CaFeNiN2 has an ML-estimated bulk modulus of 83 GPa.
Subject: Cs2Ni3Te4 ML-estimated bulk modulus
Hi, the value is 11.2 GPa.
Ir0.8Rh0.2's ML-estimated bulk modulus is 377 GPa.
It is well established that the ML-estimated bulk modulus of In0.973Te0.9S0.1 is 36.0 gigapascals.